Machine-learning estimates, not calculations

| crystal | functional | remark | result |
|---|---|---|---|
| antifluorite Rh₂P (111)/B2 PrMg (100) stack | ML-estimated r2SCAN+rVV10 | - | separation work 3.05 J/m2 |
| R-3m TlBiS2(01-12) on I-42d ZnGeAs2(100) | ML-estimated r2SCAN+rVV10 | - | separation work 0.71 J/m2 |
| fcc Au (111)/orthorhombic Ti₉Se₂ (010) stack | ML-estimated r2SCAN+rVV10 | - | separation work 2.31 J/m2 |
| tetragonal WSi₂ (001)/orthorhombic AlInN₂ (010) [wurtzite (10-10)] stack | ML-estimated r2SCAN+rVV10 | this method failed a lab check: work of separation | separation work 3 J/m2 |
| Fm-3m PrH2(110) on Fm-3m Al(100) | ML-estimated r2SCAN+rVV10 | - | separation work 1.26 J/m2 |
| fcc Pb (100)/Chevrel-phase Mo₃Te₄ (10-11) stack | ML-estimated r2SCAN+rVV10 | - | separation work 0.77 J/m2 |
| Ce(001) on GeO2(100) (rutile structure) | ML-estimated r2SCAN+rVV10 | this method failed a lab check: a work of adhesion's change between two substrates | ideal work of separation (W_sep) 4.19 J/m2 |
| hexagonal Co (10-11)/hexagonal TaSi₂ (10-10) stack | ML-estimated r2SCAN+rVV10 | - | separation work 4.14 J/m2 |
| tetragonal BaCu₂O₂ (100)/cubic K₂PdCl₆ (111) stack | ML-estimated r2SCAN+rVV10 | - | separation work 0.9 J/m2 |
| hexagonal Pt₂Ge (10-10)/orthorhombic Pd₃Te₂ (010) stack | ML-estimated r2SCAN+rVV10 | - | separation work 2.37 J/m2 |
| cubic RhSi (110)/hexagonal Ru (0001) stack | ML-estimated r2SCAN+rVV10 | - | separation work 4.06 J/m2 |
| hexagonal Cr₂AlC (10-10)/hexagonal LiPd (10-10) stack | ML-estimated r2SCAN+rVV10 | - | separation work 2.91 J/m2 |
| cubic PdCu₃ (110)/cubic CrN (100) stack | ML-estimated r2SCAN+rVV10 | this method failed a lab check: work of separation | separation work 2.12 J/m2 |
| fcc Ag (111)/rock-salt TbAs (100) stack | ML-estimated r2SCAN+rVV10 | - | separation work 1.32 J/m2 |
| monoclinic Co₂Al₉ (001)/cubic PbS (100) stack | ML-estimated r2SCAN+rVV10 | this method failed a lab check: work of separation | separation work 1.18 J/m2 |
| cubic NaF (100)/trirutile ZnSb₂O₆ (100) stack | ML-estimated r2SCAN+rVV10 | - | separation work 0.35 J/m2 |
| rhombohedral RbTbSe₂ (10-11)/trigonal La₂O₂Se (01-11) stack | ML-estimated r2SCAN+rVV10 | - | separation work 0.65 J/m2 |
| Pm-3m TmAu(111) on R-3m PtCoO2(0001) | ML-estimated r2SCAN+rVV10 | - | separation work 5.03 J/m2 |
| Ni(001) on NbSi2(0001) (C40 structure) | ML-estimated r2SCAN+rVV10 | this method has passed no lab check, and failed one on pairs that react | ideal work of separation (W_sep) 5.04 J/m2 |
| L12 HfIr₃ (111)/aragonite-type NdBO₃ (011) stack | ML-estimated r2SCAN+rVV10 | this method failed a lab check: work of separation | separation work 1.52 J/m2 |
| Mg(0001) on Ti-ended PbTiO3(100) (tetragonal perovskite structure) | ML-estimated r2SCAN+rVV10 | this method failed a lab check: a work of adhesion's change between two substrates | ideal work of separation (W_sep) 1.35 J/m2 |
| MAX-phase Ti₂AlN (0001)/β-W (110) stack | ML-estimated r2SCAN+rVV10 | - | separation work 5.31 J/m2 |
| P213 PtAl(110) on I-42d CuInS2(101) | ML-estimated r2SCAN+rVV10 | this method failed a lab check: work of separation | separation work 1.56 J/m2 |
| fcc Ag (110)/monoclinic CoGe (100) stack | ML-estimated r2SCAN+rVV10 | - | separation work 2.02 J/m2 |